Calculated results with some random noise added

monoclinic HfO2 [P21/c], F_O-Zr_Hf pair; approximate hybrid DFT (HSE06); E_bind for F_O⁰ + Zr_Hf⁰ → (F_O–Zr_Hf)⁰ (energy released on pairing): 0.38 eV
corundum (Al2O3), Cl_O-N_O pair; approximate hybrid DFT (HSE06); (+1/0) level relative to the valence band maximum: 3.12 eV
GaN, O_N-S_N pair; approximate hybrid DFT (HSE06); (+2/0) level relative to the valence band maximum: 3.31 eV
α-quartz SiO2 [P3221], Ga diffusing interstitially, singly positive; approximate DFT (r2SCAN); energy barrier for migration along [0 0 1]: 0.12 eV
GaAs, O_As-V_As pair; approximate hybrid DFT (HSE06) (remark: the host may rearrange around O_As–v_As(0); O_As–v_As can rearrange into a lower defect; v_As can rearrange into a lower defect); E_bind for neutral defects (energy released on pairing): 1.59 eV
hexagonal BN [P63/mmc], Co diffusing interstitially, singly positive, unpaired electrons: 2; approximate DFT (r2SCAN); migration energy in the (0 0 1) plane: 0.41 eV
Si, Sb_Si-Te_Si pair; approximate hybrid DFT (HSE06); E_bind for Sb_Si⁺¹ + Te_Si⁺² → (Sb_Si–Te_Si)⁺³ (energy released on pairing): -1.13 eV
ZnO, vanadium diffusing interstitially, triply positive, unpaired electrons: 2; approximate DFT (r2SCAN) (remark: In r2SCAN a form with the displaced host atom further from the guest, or the host further rearranged, lies up to 0.3 eV below the lowest compact form); migration barrier in all three dimensions: 0.82 eV
ordered ferroelectric Hf0.5Zr0.5O2 [Pc], Sb diffusing interstitially, singly negative; approximate hybrid DFT (HSE06) (remark: In r2SCAN a form with the displaced host atom further from the guest, or the host further rearranged, lies up to 0.4 eV below the lowest compact form); energy barrier for migration along [0 0 1]: 1.32 eV
wurtzite BeO [P63mc], B on Be's site next to interstitial H; approximate hybrid DFT (HSE06); E_bind for neutral defects (energy released on pairing): 4.54 eV
4H-SiC [P63mc], Si-vacancy-assisted migration of Si-site Sn, net charge 0, unpaired electrons: 2; approximate DFT (r2SCAN); migration energy in the (0 0 1) plane: 5.93 eV
rhombohedral LaAlO3, Mg_Al-H_i pair; approximate hybrid DFT (HSE06); E_bind for Mg_Al⁻¹ + H_i⁺¹ → (Mg_Al–H_i)⁰ (energy released on pairing): 0.31 eV
beta-Ga2O3, Hf_Ga-Ti_Ga pair; approximate hybrid DFT (HSE06); E_bind for Hf_Ga⁺¹ + Ti_Ga⁺¹ → (Hf_Ga–Ti_Ga)⁺² (energy released on pairing): -0.27 eV
α-quartz GeO2 [P3121], N_O-Si_Ge pair; approximate hybrid DFT (HSE06); acceptor ionization energy (0/−1): 3.25 eV
2H-MoS2, C_S-Cl_S pair; approximate hybrid DFT (HSE06); E_bind for C_S⁰ + Cl_S⁺¹ → (C_S–Cl_S)⁺¹ (energy released on pairing): 0 eV
β-Si3N4, Hf_Si-V_N pair; approximate hybrid DFT (HSE06); (−2/−3) level relative to the valence band maximum: 5.55 eV
cassiterite (SnO2), N_O-Sb_Sn pair; approximate hybrid DFT (HSE06) (remark: N_O–Sb_Sn(+6) may not be converged; the host may rearrange around N_O–Sb_Sn(+6); N_O(+5) can rearrange into a lower defect; N_O(+5) may not be converged; the host may rearrange around N_O(+5)); E_bind for N_O⁺⁵ + Sb_Sn⁺¹ → (N_O–Sb_Sn)⁺⁶ (energy released on pairing): -0.84 eV
Ge [Fd-3m], C migration by the vacancy mechanism, diamond-cubic, on Ge's site, paired with a vacancy of Ge, charge 0; approximate DFT (r2SCAN) (remark: The final single points moved r2SCAN's barrier by -0.16 eV, so it depends on the k-points, or on which electronic state a run finds; At the lowest form or the saddle a carrier is only weakly bound, and spreads over much of the supercell); migration barrier in all three dimensions: 1.85 eV